Surrogate-model predictions

Calculations on Cmcm TiSi2(010) on Pm-3n Mo3Si(110) with ML-r²SCAN+rVV10 yield a work of separation of 4.74 J/m².

With ML-r²SCAN+rVV10, we obtain for C2/m CoGe(001) on P-3m1 Pr2O2Se(0001) (remark: this method failed a lab check: work of separation) a work of separation of 1.72 J/m².

With ML-r²SCAN+rVV10, we obtain for R-3m PdCoO2(01-12) on Pm-3m VTc(110) a work of separation of 3.56 J/m².

With ML-r²SCAN+rVV10, we obtain for Co (10-11) (P6₃/mmc)/Sr₄As₂O (001) (I4/mmm) (remark: this method failed a lab check: work of separation) a work of separation of 1.31 J/m².

With ML-r²SCAN+rVV10, we obtain for Rh (100) (Fm-3m)/LaTaO₄ (100) (P2₁/c) (remark: this method failed a lab check: work of separation) a work of separation of 1.39 J/m².

Calculations on K₂HgO₂ (110) (I4/mmm)/SnWO₄ (010) (Pnna) with ML-r²SCAN+rVV10 yield a work of separation of 0.37 J/m².

With ML-r²SCAN+rVV10, we obtain for Zr₉S₂ (001) (I4₁/amd)/TiSi (210) (Pnma) a work of separation of 3.17 J/m².

Calculations on Cu (111) (Fm-3m)/CaGa₂As₂ (10-14) (R-3m) with ML-r²SCAN+rVV10 (remark: this method failed a lab check: work of separation) yield a work of separation of 1.55 J/m².

Calculations on Fm-3m NiSi2(111) on R3m MoS2(0001) with ML-r²SCAN+rVV10 (remark: this method failed a lab check: work of separation) yield a work of separation of 0.37 J/m².

With ML-r²SCAN+rVV10, we obtain for the B-terminated aluminium diboride-type YB₂ (0001)–Al (111) interface (remark: this method has passed no lab check, and failed one on pairs that react) a work of separation of 3.79 J/m².

With ML-r²SCAN+rVV10, we obtain for the B-terminated aluminium diboride-type MgB₂ (10−14)–AgMg (110) interface (remark: this method has passed no lab check, and failed one on pairs that react) a work of separation of 1.75 J/m².

Calculations on TaS₂ (0001) (P6₃/mmc)/TiSi₂ (111) (Fddd) with ML-r²SCAN+rVV10 yield a work of separation of 0.88 J/m².

With ML-r²SCAN+rVV10, we obtain for Ag (111) (Fm-3m)/Ti₃AlN (100) (Pm-3m) a work of separation of 2.37 J/m².

Calculations on YB₄ (001) (P4/mbm)/TaON (100) (P2₁/c) with ML-r²SCAN+rVV10 (remark: this method failed a lab check: work of separation) yield a work of separation of 2.5 J/m².

With ML-r²SCAN+rVV10, we obtain for NbIr₃ (110) (Pm-3m)/PrPt₂ (110) (Fd-3m) a work of separation of 4.68 J/m².

With ML-r²SCAN+rVV10, we obtain for WSe₂ (0001) (P6₃/mmc)/ZrSe₂ (0001) (P-3m1) a work of separation of 0.31 J/m².

Calculations on Fm-3m CrN(100) on R-3m CuRhO2(10-11) with ML-r²SCAN+rVV10 yield a work of separation of 2.29 J/m².

Calculations on Ta₂GaC (0001) (P6₃/mmc)/IrSb₃ (110) (Im-3) with ML-r²SCAN+rVV10 (remark: this method failed a lab check: work of separation) yield a work of separation of 3.14 J/m².

With ML-r²SCAN+rVV10, we obtain for PdCoO₂ (0001) (R-3m)/GdSb (100) (Fm-3m) a work of separation of 3.49 J/m².

With ML-r²SCAN+rVV10, we obtain for Rh₂P (111) (Fm-3m)/PdCu₃ (111) (Pm-3m) a work of separation of 2.69 J/m².

Calculations on P21/c Co2Al9(101) on R-3 CrBr3(0001) with ML-r²SCAN+rVV10 (remark: this method failed a lab check: work of separation) yield a work of separation of 0.44 J/m².

Calculations on CoSn₂ (110) (I4/mcm)/HfW₂ (110) (Fd-3m) with ML-r²SCAN+rVV10 yield a work of separation of 4.14 J/m².

Calculations on Ta₂B (211) (I4/mcm)/FeAl₆ (001) (Cmcm) with ML-r²SCAN+rVV10 yield a work of separation of 3.95 J/m².

With ML-r²SCAN+rVV10, we obtain for TaSi₂ (10-10) (P6₄22)/CaTe (100) (Fm-3m) (remark: this method failed a lab check: work of separation) a work of separation of 1.04 J/m².

With ML-r²SCAN+rVV10, we obtain for Nb₃B₂ (111) (P4/mbm)/LaCu₂ (10-11) (P6/mmm) a work of separation of 3.09 J/m².

With ML-r²SCAN+rVV10, we obtain for Pnma Ni2Si(100) on R-3 Mo3Te4(10-11) a work of separation of 1.9 J/m².

With ML-r²SCAN+rVV10, we obtain for PtSi (101) (Pnma)/BaS₃ (100) (P-42₁m) (remark: this method failed a lab check: work of separation) a work of separation of 1.04 J/m².

Calculations on BaH₂ (100) (Pnma)/Ba₂MgWO₆ (100) (Fm-3m) with ML-r²SCAN+rVV10 yield a work of separation of 1.85 J/m².

With ML-r²SCAN+rVV10, we obtain for ZnAs (001) (Pbca)/ZnF₂ (101) (P4₂/mnm) a work of separation of 0.65 J/m².

Calculations on the anti-anatase-type Mo₂N (100)–TiAl (101) interface with ML-r²SCAN+rVV10 (remark: this method has passed no lab check, and failed one on pairs that react) yield a work of separation of 3.75 J/m².

Calculations on Sr (0001) (P6₃/mmc)/HoHg (100) (Pm-3m) with ML-r²SCAN+rVV10 yield a work of separation of 1.71 J/m².

Calculations on Nb₄N₅ (001) (I4/m)/BaHBr (001) (P4/nmm) with ML-r²SCAN+rVV10 (remark: this method failed a lab check: work of separation) yield a work of separation of 0.51 J/m².